La3Au4 (space group R-3) / ML-r2SCAN / spectral reflectance R(λ) at 450 nm 40.2 %
Ca2AgAl7 (space group P-4m2) / ML-r2SCAN / imaginary dielectric function ε_2 (interband only) at 2 eV 32.2
Na8As3Se (space group Pmma, #51) / ML-r2SCAN / volume per atom 24.3 Å3/atom
PdRh2Mg3 (space group P4/mmm, #123) / ML-r2SCAN / imaginary dielectric function ε_2 (interband only) at 0.75 eV 33.8
LaPoI (space group Imm2) / ML-r2SCAN shifted to the HSE06 gap+SOC / index of refraction along c at a wavelength of 589 nm 3.08
HfCaGe3 (space group P6_3/mmc, #194) / ML-r2SCAN / plasma frequency along the direction where it is highest 3.54 eV
FeVYC (space group C2/m, #12) / ML-r2SCAN / total magnetic moment per atom 0.001 μB/atom
OsGa2SO7 (space group C2/c, #15) / ML-r2SCAN / E(next same-spin CB) − E(lowest CB) 0.11 eV
Li2CsSbS4 (space group I-42m, #121) / ML-r2SCAN+rVV10 shifted to the HSE06 gap / birefringence (λ = 589 nm) 0.0249
K2Na6Po5Pd (space group Pm) / ML-r2SCAN / A^U 0.62
MoCu2O2 (space group C2/c) / ML-r2SCAN / infrared intensity sum 2758 km/mol
BaGeSi3O9 (space group P-6c2), at 300 K / ML-r2SCAN / κ_L,c 6.0 W/m·K